Estimates, from a fitted model

# ML-estimated band gap [eV]; ML-estimated energy of formation [eV/atom]; ML-estimated coefficient of thermal conductivity [W/(m K)]; ML-estimated bulk modulus K [GPa]
Co2Br2SO3 = 3.4, -1.1, 2.52, 27
Ce₂.₀₁Ti₀.₉₉O₆ = 3.0, -3.6, 7.2, 200
Ga3AgTe5 = 1.2, -0.40, 1.42, 37
NiBi₄O₇ = 2.2, -1.2, 1.48, 72
Rb₂P₂PdSe₆ = 1.7, -0.67, 0.81, 15
NbSe7Cl6F = 1.8, -0.69, 0.71, 13
Li₂EuSiS₄ = 2.7, -1.6, 1.91, 46
YNb₀.₃Sb₀.₇O₄ = 3.9, -2.9, 3.07, 160
W₀.₄₃Hf₀.₅S₀.₅₇O₁.₅ = 1.7, -2.4, 4.40, 130
Cs₂Tl₂PtSeBr₁₀ = 1.9, -0.9, 0.307, 13
Cu₃NbO₃.₈₄Se₀.₁₆ = 1.8, -1.5, 1.41, 90
K₇Co₂O₆ = 1.0, -1.5, 1.71, 36
Cu2GeO0.9S2.1 (Imm2) = 1.7, -0.61, 1.35, 78
Ag₂CdSe₆F₂ = 1.7, -0.56, 0.58, 29
BaMg₆Ag₄Sb₆ = 0.47, -0.45, 1.41, 44
Ag₀.₇Cu₂Rb₀.₃SbSe₄ = 0.69, -0.27, 0.73, 46